SnTl2TeS2 (Cmcm), at 300 K
functional: ML-r2SCAN+rVV10
lattice thermal conductivity κ_l in the absence of isotopic disorder: 0.46 W/m·K

yttrium sulfide (Pnma), at 300 K
functional: ML-r2SCAN+rVV10
lattice thermal conductivity κ_l in the absence of isotopic disorder: 3.5 W/m·K

Si2Se3 (P-3)
functional: ML-r²SCAN
average lattice thermal conductivity κ_L at room temperature without isotope scattering (Boltzmann transport equation, r2SCAN): 2.20 W/m·K

InGd3O6 (Cmc2_1), at 300 K
functional: ML-r²SCAN
lattice thermal conductivity κ_l in the absence of isotopic disorder: 4.0 W/m·K

Hf2RuNiBi2 (I-42d), at 300 K
functional: ML-r²SCAN
lattice thermal conductivity κ_l in the absence of isotopic disorder: 10.0 W/m·K

ZrBiSrCs3Te3 (P2_1/c), temperature: 300
functional: ML-r²SCAN
average lattice thermal conductivity κ_L at room temperature without isotope scattering (Boltzmann transport equation, r2SCAN): 0.240 W/m·K

Nb2Cs3Cl9 (P6_3/mmc), at 300 K
functional: ML-r2SCAN+rVV10
lattice thermal conductivity κ_l in the absence of isotopic disorder: 0.59 W/m·K

Pd5Mo4Se6O30 (C2/c), at 300 K
functional: ML-r2SCAN+rVV10
lattice thermal conductivity κ_l in the absence of isotopic disorder: 1.84 W/m·K